ML-r²SCAN+rVV10 with HSE06 band edges gives the 1L-phosphorene/IrO2(110) interface (remark: this method failed a lab check) a Schottky barrier Φn of 0.30 eV.
ML-r²SCAN+rVV10 gives amorphous Mo77La15B8 oxide (remark: a learned potential made the glass) a Young's modulus of 42.8 GPa.
ML-HSE06 hybrid DFT predicts that substitutional Sn on the As site in AuGeAs (C2) (remark: further charges may be stable) has a trap level Et − Ev (0/1−) of 0.00 eV.
ML-r2SCAN meta-GGA predicts that Y3FeMg3Ge2 (P-62m) has an unscreened plasma frequency of 1.50 eV.
ML-r2SCAN meta-GGA gives a (011) slab of Sc2IrSi (Amm2) an E_surf of 1.47 J/m2.
ML-r²SCAN with HSE06 band edges predicts that substitutional Si on the O site in ordered inverse spinel zinc orthostannate (P4_122) (at the defect's most favorable μ limit) (remark: further charges may be stable) has an E_form (EF at midgap) of 3.03 eV.
an ML model of a dielectric-dependent hybrid + spin-orbit coupling predicts that β-Al0.5In0.25Ga1.25O3/β-Al1.25In0.25Ga0.5O3 on β-AlIn0.25Ga0.75O3(010) (remark: this method failed a lab check) has an Ec(β-Al1.25In0.25Ga0.5O3) - Ec(β-Al0.5In0.25Ga1.25O3) of 0.53 eV.
an ML model of a dielectric-dependent hybrid + spin-orbit coupling predicts that the β-Al1.25In0.25Ga0.5O3/β-AlxIn1−xGaO3 (x = 0.75) heterojunction on β-Al0.25In0.25Ga1.5O3(−201) (remark: this method failed a lab check) has an Ev(β-Al1.25In0.25Ga0.5O3) - Ev(β-Al0.75In0.25GaO3) of -0.17 eV.